Estimates from a network trained on simulations (not first-principles results):

titanium(10-10) [P6_3/mmc]/zinc tin arsenide (100) [I-42d] / ML-r²SCAN+rVV10 with HSE06 band edges (remark: this method failed a lab check) / electron barrier 0.2 eV
tantalum phosphide (101) [I4_1md]/molybdenum disulfide (0001) [P6_3/mmc] / ML-r²SCAN+rVV10 with HSE06 band edges (remark: this method failed a lab check) / electron barrier 0.6 eV
dihafnium silicide (101) [I4/mcm]/CaGe2O5(100) [P-1] / ML-r²SCAN+rVV10 with HSE06 band edges (remark: this method failed a lab check) / electron barrier 0.7 eV
P-6m2 WN(10-10) on P63/mmc InGaO3(11-20) / ML-r²SCAN+rVV10 with HSE06 band edges (remark: this method failed a lab check) / electron barrier -0.1 eV
rhodium(110) [Fm-3m]/zirconium silicate (110) [I4_1/amd] / ML-r²SCAN+rVV10 with HSE06 band edges (remark: this method failed a lab check) / electron barrier 2.3 eV
P63/mmc NiSb(10-10) on I4/mmm Sr4As2O(001) / ML-r²SCAN+rVV10 with HSE06 band edges (remark: this method failed a lab check) / electron barrier 0.9 eV
platinum diselenide (0001) [P-3m1]/Cu2CdSnTe4(001) [I-42m] / ML-r²SCAN+rVV10 with HSE06 band edges (remark: this method failed a lab check) / electron barrier 0.3 eV
LaCu2(10-11) [P6/mmm]/RbDyS2(11-20) [R-3m] / ML-r²SCAN+rVV10 with HSE06 band edges (remark: this method failed a lab check; 4f levels left out) / electron barrier 0.4 eV